ML-r²SCANh gives Y2HfSnW2O12 (P2) a predicted energy gap of 2.4 eV.
ML-r²SCAN and HSE06 predicts that Be1 Ga2 Li2 S6 Si1 (I-4, no. 82) has an ion-clamped dielectric constant of 5.0.
ML-r²SCAN with HSE06 band edges gives Sc5Si3 on 4H-SiC(0001) (remark: this method failed a lab check) a φ_Bn of 1.1 eV.
ML-r²SCAN predicts that K3 O6 Ru2 (P1, no. 1) (T/K = 300) has an isotopically pure κ_ph of 1.5 W/m-K.